Estimates, from a fitted model

# ML-estimated band gap energy [eV]; ML-estimated formation enthalpy [eV/atom]; ML-estimated elastic modulus [GPa]; ML-estimated average atomic volume [Å³ per atom]; ML-estimated highest zone-centre phonon frequency [cm⁻¹]
Ba₂KMnO₆, 1.27 -2.2 64 16.02 802
CsCd₄Ga₅O₁₂, 2.91 -1.9 110 13.66 745
KGaTe₂O₆, 4.12 -1.6 58 15.88 790
Cs0.1Rb0.9I, 5.76 -1.7 13 49.5 83.4
NaLuGa₂Se₂S₃, 2.72 -1.4 50 23.5 381
H₈HgC₂S₂N₄Cl, 3.64 -0.15 16 12.63 3396
SrCu₂P₂O₈ [R3̄, #148], 2.77 -2.3 90 12.45 1170
Cs₂SnSb₀.₀₂As₁.₉₈Se₉, 1.61 -0.51 22 31.8 307
AgDyTe₂, 1.17 -1.0 56 29.1 156
Y₄.₉₅Mn₀.₀₅Li₆.₃₃S₇O₄, 3.48 -2.5 100 16.74 532
Sc₂Se₅, 1.03 -1.4 62 23.3 298
Cr₀.₈Sc₀.₂AgSe₂, 0.52 -0.65 62 20.7 281
Sr0.9Hg0.1YbCuSe3, 1.64 -1.6 63 23.7 201
RbSmSnSe₄, 1.89 -1.3 31 31.6 243
Li₂Si₂S₅, 4.35 -1.1 41 20.9 633
DyP₂BiO₈, 4.40 -2.7 120 13.05 1101